These calculated values have been blurred a little, so none is exact

* rutile SnO2 (P42/mnm), Zn occupying one Sn site adjacent to substitutional Zn on the Sn site: approximate HSE06 (remark: the host may rearrange around Zn_Sn–Zn_Sn(0); the host may rearrange around Zn_Sn–Zn_Sn(-1)) transition level above valence band (0/-1) 1.35 eV
* α-Al2O3, nearest-neighbor pair of fluorine on the oxygen site and carbon replacing an oxygen atom: approximate HSE06 (remark: C_O–F_O(+5) may not be converged; C_O–F_O(+4) may not be converged; the host may rearrange around C_O–F_O(+5)) +5/+4 thermodynamic level (from VBM) 1.66 eV
* HfZrO4 (Pc), Ti on Hf's site next to Y on Zr's site, an ordered alloy: approximate HSE06 -2/-3 level, VBM-referenced 5.42 eV
* monoclinic ZrO2 (P21/c), carbon replacing an oxygen atom next to chlorine in place of one oxygen atom: approximate HSE06 (remark: a level of C_O–Cl_O may be missing) ε(-1/-2) − E_V 5.28 eV
* orthorhombic Si2N2O, complex of C on the N site and a vacancy on the O site: approximate HSE06 E(+2/+1) − E_VBM 0.46 eV
* 4H-SiC, first-neighbour pair formed by the O_C substitutional defect and C at a site normally held by Si: approximate HSE06 transition level above valence band (+1/0) 2.7 eV
* α-quartz SiO2 (P3221), complex of a N_O substitution and substitutional Zr on the Si sublattice: approximate HSE06 transition level above valence band (+2/+1) 1.65 eV
* diamond cubic Si (Fd-3m), Se replacing a Si atom beside As substituting for Si: approximate HSE06 (remark: at or just beyond a band edge in HSE06) (+2/+1) level measured from the valence band maximum -0.16 eV